A fitted model's guesses (not first-principles results).

[ML-r2SCAN with HSE06 band edges] Nb3Ge/ZnO(0001) interface (remark: this method failed a lab check): Schottky barrier Φn = -0.58 eV
[ML-r2SCAN with HSE06 band edges] WB2/6H-SiC(000-1) interface (remark: this method failed a lab check): Schottky barrier Φn = 0.38 eV
[ML-r2SCAN with HSE06 band edges] TiCu2Al/CdSe(000-1) interface (remark: this method failed a lab check): Schottky barrier Φn = 0.11 eV
[ML-r2SCAN with HSE06 band edges] YZn12/CdZnTe2(110) interface (remark: this method failed a lab check): Schottky barrier Φn = 0.50 eV
[ML-r2SCAN with HSE06 band edges] NbIr3 on AlGaN2(10-10) (remark: this method failed a lab check): Schottky barrier Φn = 2.07 eV
[ML-r2SCAN with HSE06 band edges] Zr3Cu4Si2 on c-BN(110) (remark: this method failed a lab check): Schottky barrier Φn = 3.05 eV
[ML-r2SCAN with HSE06 band edges] Ti3Au on 4H-SiC(000-1) (remark: this method failed a lab check): Schottky barrier Φn = 1.04 eV
[ML-r2SCAN with HSE06 band edges] MoPt2Si3/GaSb(110) interface (remark: this method failed a lab check): Schottky barrier Φn = 0.39 eV
[ML-r2SCAN with HSE06 band edges] Ag/GaN(10-10) interface (remark: this method failed a lab check): Schottky barrier Φn = 1.36 eV
[ML-r2SCAN with HSE06 band edges] YIn/Ge(001) interface (remark: this method failed a lab check): Schottky barrier Φn = 0.29 eV
[ML-r2SCAN with HSE06 band edges] Pd2Ga/F-terminated diamond(111) interface (remark: this method failed a lab check): Schottky barrier Φn = 0.80 eV
[ML-r2SCAN with HSE06 band edges] Nb3Au/AlGaN2(0001) interface (remark: this method failed a lab check): Schottky barrier Φn = 1.03 eV
[ML-r2SCAN with HSE06 band edges] Pt2Te3/Ge(111) interface (remark: this method failed a lab check): Schottky barrier Φn = 0.68 eV
[ML-r2SCAN with HSE06 band edges] ScZn12 on CdS(0001) (remark: this method failed a lab check): Schottky barrier Φn = -0.13 eV
[ML-r2SCAN with HSE06 band edges] MgGa2/Si(111) interface, with H segregated at the interface (remark: this method failed a lab check): Schottky barrier Φn = 0.51 eV
[ML-r2SCAN with HSE06 band edges] ZrW2/β-Ga2O3(100) interface (remark: this method failed a lab check): Schottky barrier Φn = 0.23 eV
[ML-r2SCAN with HSE06 band edges] Pd2B/CdTe(001) interface (remark: this method failed a lab check): Schottky barrier Φn = 0.43 eV
[ML-r2SCAN with HSE06 band edges] Zr3Au on AlGaSb2(110) (remark: this method failed a lab check): Schottky barrier Φn = 0.34 eV
[ML-r2SCAN with HSE06 band edges] V3Ge on β-Ga2O3(-201) (remark: this method failed a lab check): Schottky barrier Φn = -0.13 eV
[ML-r2SCAN with HSE06 band edges] YCu5 on GaAs(110) (remark: this method failed a lab check): Schottky barrier Φn = 0.48 eV
[ML-r2SCAN with HSE06 band edges] Ti3AlC2/c-BN(001) interface (remark: this method failed a lab check): Schottky barrier Φn = 2.31 eV
[ML-r2SCAN with HSE06 band edges] YIr2/GaN(000-1) interface (remark: this method failed a lab check): Schottky barrier Φn = 0.29 eV
[ML-r2SCAN with HSE06 band edges] WNi4 on ZnS(110) (remark: this method failed a lab check): Schottky barrier Φn = 1.39 eV
[ML-r2SCAN with HSE06 band edges] Ta2Co/F-terminated diamond(111) interface (remark: this method failed a lab check): Schottky barrier Φn = 0.62 eV
[ML-r2SCAN with HSE06 band edges] NiB/6H-SiC(000-1) interface (remark: this method failed a lab check): Schottky barrier Φn = 1.02 eV
[ML-r2SCAN with HSE06 band edges] Mo on AlGaN2(10-10) (remark: this method failed a lab check): Schottky barrier Φn = 1.79 eV
[ML-r2SCAN with HSE06 band edges] Zr2Ga/Si(001) interface (remark: this method failed a lab check): Schottky barrier Φn = 0.24 eV
[ML-r2SCAN with HSE06 band edges] NiP3/InP(001) interface (remark: this method failed a lab check): Schottky barrier Φn = 0.35 eV
[ML-r2SCAN with HSE06 band edges] YZn/InP(001) interface (remark: this method failed a lab check): Schottky barrier Φn = 0.06 eV
[ML-r2SCAN with HSE06 band edges] MoNi4/3C-SiC(110) interface (remark: this method failed a lab check): Schottky barrier Φn = 0.64 eV
[ML-r2SCAN with HSE06 band edges] PtTe/diamond(110) interface (remark: this method failed a lab check): Schottky barrier Φn = 3.96 eV
[ML-r2SCAN with HSE06 band edges] CaAl2/Ga2AsSb(110) interface (remark: this method failed a lab check): Schottky barrier Φn = 0.03 eV